Values estimated by a neural network for known or invented materials (not calculations)

Task: estimate the ML-r²SCAN shifted to the HSE06 gap result for Cs2Sc2Ti3O10 (I4/mmm).
Answer: α at 589 nm (direct transitions only) 0.0 per μm

Task: estimate the ML-r²SCAN shifted to the HSE06 gap result for AgBiY4S8 (R3m).
Answer: α at 589 nm (direct transitions only) 0.0 per μm